crystal, space group, system, functional, defect formation enthalpy ΔHf [eV]
TaNb3Ru2, Cmmm, "V_Nb (q = 0), niobium-rich environment", ML-r²SCAN, 2.89
Ir13Se3, Fd-3m, "V_Ir (q = 0), iridium-rich environment", ML-r²SCAN, 0.45